Within an ML model of the study of a defect (r2SCAN, against HSE06's band edges, with one trapped carrier's self-interaction removed), Al_i in monoclinic Zn2HfO4 [C2/m] (remark: further charges may be stable) is found to have an E_form (mid-gap Fermi level, growth conditions favoring the defect) of 0.09 eV.

Si_i in rhombohedral Sc2RaS4 [R-3m] was studied in an ML model of the study of a defect (r2SCAN+rVV10, against HSE06's band edges) (remark: further charges may be stable), where its E_form (mid-gap Fermi level, growth conditions favoring the defect) equals 1.66 eV.

Within ML-r2SCAN with HSE06 band edges, V_O in rhombohedral NdGaO3 [R-3c] (optimal growth conditions for forming the defect) (remark: further charges may be stable) is found to have a defect formation energy at mid-gap of 0.85 eV.

Within an ML model of the study of a defect (r2SCAN+rVV10, against HSE06's band edges), H_i in tetragonal ZnSe [P4_2/mnm] (remark: further charges may be stable) is found to have an E_form (mid-gap Fermi level, growth conditions favoring the defect) of 1.99 eV.

Within ML-r2SCAN+rVV10 with HSE06 band edges, Ni on Hf's site in Tl2HfSe3 [P21/m] (in the growth that favours it most) (remark: further charges may be stable) is found to have a defect formation energy at mid-gap of 0.36 eV.

Y_Hf in trigonal HfO2 [P-3m1] (optimal growth conditions for forming the defect) was studied in ML-r2SCAN+rVV10 with HSE06 band edges (remark: further charges may be stable), where its defect formation energy at mid-gap equals 0.28 eV.

Within ML-r2SCAN with HSE06 band edges, Bi_Mg in monoclinic MgBi2O4 [C2/c] (optimal growth conditions for forming the defect) (remark: further charges may be stable) is found to have a defect formation energy at mid-gap of 0.27 eV.

Mg on Fe's site in Fe2As3P [Pm] (in the growth that favours it most) was studied in ML-r2SCAN with HSE06 band edges (remark: further charges may be stable), where its defect formation energy at mid-gap equals 2.58 eV.

Within ML-r2SCAN with HSE06 band edges, V_Sr in orthorhombic Sr3ZrSe5 [Pnma] (optimal growth conditions for forming the defect) (remark: further charges may be stable) is found to have a defect formation energy at mid-gap of 0.66 eV.

Te_Hg in orthorhombic CsTlHgTe2 [Ima2] (optimal growth conditions for forming the defect) was studied in ML-r2SCAN+rVV10 with HSE06 band edges (remark: further charges may be stable), where its defect formation energy at mid-gap equals 0.95 eV.

Interstitial H in Cu2ZnGeSe4 [I-42m] (in the growth that favours it most) was studied in ML-r2SCAN with HSE06 band edges (remark: further charges may be stable), where its defect formation energy at mid-gap equals 1.66 eV.

Within ML-r2SCAN+rVV10 with HSE06 band edges, In vacancy in K2In2Te3 [C2/m] (in the growth that favours it most) (remark: further charges may be stable) is found to have a defect formation energy at mid-gap of 1.38 eV.

Within an ML model of the study of a defect (r2SCAN+rVV10, against HSE06's band edges), H_i in monoclinic As8S9 [P2/c] (remark: further charges may be stable) is found to have an E_form (mid-gap Fermi level, growth conditions favoring the defect) of 1.35 eV.

H_i in rhombohedral Ca3SiO [R-3m] was studied in an ML model of the study of a defect (r2SCAN, against HSE06's band edges) (remark: further charges may be stable), where its E_form (mid-gap Fermi level, growth conditions favoring the defect) equals 0.82 eV.

Within an ML model of the study of a defect (r2SCAN+rVV10, against HSE06's band edges), H_i in monoclinic C7N2S2F5 [C2/c] (remark: further charges may be stable) is found to have an E_form (mid-gap Fermi level, growth conditions favoring the defect) of 1.12 eV.

Within ML-r2SCAN with HSE06 band edges, F_O in monoclinic Bi6HfO8(PO4)2 [C2] (optimal growth conditions for forming the defect) (remark: further charges may be stable) is found to have a defect formation energy at mid-gap of -0.20 eV.

As_Sb in tetragonal Zr2Pt2GaSb [I-42d] (optimal growth conditions for forming the defect) was studied in ML-r2SCAN with HSE06 band edges (remark: further charges may be stable), where its defect formation energy at mid-gap equals 0.23 eV.

N_S in orthorhombic Rb3SeS2 [Immm] (optimal growth conditions for forming the defect) was studied in ML-r2SCAN with HSE06 band edges (remark: further charges may be stable), where its defect formation energy at mid-gap equals 3.51 eV.

Within an ML model of the study of a defect (r2SCAN+rVV10, against HSE06's band edges, with one trapped carrier's self-interaction removed), Rb_i in monoclinic BaSn2S3 [P2_1/m] (remark: further charges may be stable) is found to have an E_form (mid-gap Fermi level, growth conditions favoring the defect) of 2.47 eV.

Ge on O's site in Ca3SnO [Pm-3m] was studied in an ML model of the study of a defect (r2SCAN, against HSE06's band edges) (remark: further charges may be stable), where its E_form (mid-gap Fermi level, growth conditions favoring the defect) equals 3.94 eV.

Within ML-r2SCAN with HSE06 band edges, Sn on B's site in BiB3O6 [P21/c] (in the growth that favours it most) (remark: further charges may be stable) is found to have a defect formation energy at mid-gap of 1.86 eV.

Within ML-r2SCAN with HSE06 band edges, V_Al in triclinic Cd7AlP16 [P1] (optimal growth conditions for forming the defect) (remark: further charges may be stable) is found to have a defect formation energy at mid-gap of 1.93 eV.

V_Sn in tetragonal Sr2SnSiN4 [I-4] (optimal growth conditions for forming the defect) was studied in ML-r2SCAN with HSE06 band edges (remark: further charges may be stable), where its defect formation energy at mid-gap equals 4.73 eV.

Within ML-r2SCAN with HSE06 band edges, B_P in trigonal AlSiP [P3m1] (optimal growth conditions for forming the defect) (remark: further charges may be stable) is found to have a defect formation energy at mid-gap of 1.79 eV.